Estimated by a model fitted to DFT

compound, symmetry, case, theory, result
HfO2, Pca21, single Sn atom replacing Hf in the first coordination shell of one Be atom in place of a host Hf atom, ML-HSE06, pair binding energy (Be_Hf(-2) + Sn_Hf(-2) → Be_Hf–Sn_Hf(-4)) 0 eV
4H-SiC, -, Si on C's site next to a vacancy of C, estimated HSE06, binding energy (positive if they attract) (Si_C(0) + v_C(-2) → Si_C–v_C(-2)) 1.37 eV